Surrogate-model predictions

| compound | case | method | remark | CBM-referenced depth of ε(0/-2) [eV] |
|---|---|---|---|---|
| baddeleyite-type HfO2 | Cu interstitial next to F at an interstitial site | ML-HSE06 | shallow levels aren't counted | 0.63 |